Rough figures, taken from calculations and perturbed at random.

What does approximate DFT (r2SCAN) give for the valence band offset (Al0.25Ga0.75N less GaN) of the interface between Al$_{0.25}$Ga$_{0.75}$N and the GaN(0001) substrate? -0.18 eV.
What does approximate dielectric-dependent hybrid+SOC give for the hole barrier from the first layer into the second of the K$_{0.5}$Na$_{0.5}$Nb$_{0.5}$Sb$_{0.5}$O$_3$–PbHf$_{0.5}$Ti$_{0.5}$O$_3$ heterointerface, strained to K$_{0.5}$Na$_{0.5}$Nb$_{0.5}$Sb$_{0.5}$O$_3$ (001)? -1.3 eV.
Note on the ($\mathrm{F_{O}}$ + $\mathrm{V_{In}}$) complex in bixbyite indium(III) oxide: lowest energy found relative to the nearest pair (charge -2, 4.3 Å apart) with approximate DFT (r2SCAN) is 1.15 eV.
Next is the InAlAs (93.75% In)–In$_{0.1875}$Al$_{0.0625}$Ga$_{0.75}$Sb heterointerface, strained to GaSb (001), where approximate HSE06+SOC puts the electron barrier from the first layer into the second at about 0.5 eV.
In this work, the migration barrier (in all three dimensions) for vanadium migration by the interstitial mechanism in MgO (Fm-3m, rock-salt, charge +3, unpaired electrons: 2) (remark: In r2SCAN a form with the displaced host atom further from the guest, or the host further rearranged, lies up to 0.7 eV below the lowest compact form) at the approximate DFT (r2SCAN) level is 0.45 eV.
With approximate DFT (r2SCAN), the partition energy (inside Si0.5Ge0.5 less inside Si) for substitutional B on Ge or Si sites at the Si$_{0.5}$Ge$_{0.5}$/Si(111) interface (impurity sheet density 1.95×10¹⁴ cm⁻²) (remark: the alloy is an ordered stand-in) is -0.19 eV.
We report the approximate hybrid DFT (HSE06) segregation energy (from the interior of Si) for Ge on (001) Si with Be substitution for either Ge or Si at the interface (impurity sheet density 1.69×10¹⁴ cm⁻²) as about -1.19 eV.
Note on Fm-3m NiSi2(111) on I4/mcm AgAuF4(112) (remark: this method failed a lab check: a barrier's change between two metals on one substrate): electron barrier with approximate r2SCAN+rVV10 with HSE06 band edges is 1.01 eV.
The approximate DFT (r2SCAN) number for the segregation energy (from the interior of In0.25Ga0.75N) of C in place of N at the interface of In0.25Ga0.75N on GaN(0001) (2.85×10¹⁴ per cm²) is about 0.01 eV.
Within the approximate r2SCAN+rVV10 with HSE06 band edges approximation, the hole barrier from the lower sheet into the upper for a BiITe/SnSe$_2$ van der Waals heterostructure (remark: this method failed a lab check: barrier for holes) takes the value about -0.43 eV.
Note that the approximate r2SCAN+rVV10 with HSE06 band edges electron barrier for Ta(110) on Gd$_2$O$_3$(110) (remark: this method failed a lab check: a barrier's change between two metals on one substrate; 4f levels left out) is about 1.3 eV.
The entry for the ($\mathrm{O_{Se}}$ + $\mathrm{P_{Se}}$) complex in 2H-tungsten diselenide records the approximate hybrid DFT (HSE06) binding energy (positive if they attract) (Fermi level at the conduction band's bottom) as about 0.01 eV.
Approximate DFT (r2SCAN) predicts the transition level above valence band (+2/+1) for the ($\mathrm{V_{Si}}$ + $\mathrm{V_{Si}}$) complex in diamond cubic silicon (remark: at or just beyond a band edge in HSE06) to be about -0.23 eV.
Q: What is the approximate hybrid DFT (HSE06) transition level below conduction band (-1/-2) for the ($\mathrm{Ga_{Si}}$ + $\mathrm{In_{Si}}$) complex in diamond cubic silicon (Fd$\bar{3}$m)? A: -0.15 eV.
The approximate DFT (r2SCAN) prediction for the transition level above valence band (+1/0) of the ($\mathrm{Ti_{Si}}$ + $\mathrm{V_{N}}$) complex in beta-silicon nitride is about 0.93 eV.
